Learned estimates of DFT results for materials that may not exist:

We ran ML-r2SCAN+rVV10 on double-layer CdSbSe3 (remark: this method failed a lab check) and found that its work of separation is 0.335 J m-2.